Surrogate-model predictions

Compound & Symmetry & Case & Method & Remark & Result \\
\hline
rutile GeO2 & P42/mnm & In on Ge's site next to Mg on Ge's site & estimated DFT-HSE06 & - & binding energy (positive if they attract) (In_Ge(-1) + Mg_Ge(0) → In_Ge–Mg_Ge(-1)) 0.47 eV \\
zinc-blende Si$_{0.5}$Ge$_{0.5}$ & F-43m & aluminum-vacancy pair ($\mathrm{Al_{Ge}}$–$\mathrm{V_{Si}}$), compositionally ordered alloy & estimated DFT-HSE06 & shallow levels aren't counted & transition level above valence band (+1/0) 0.1 eV \\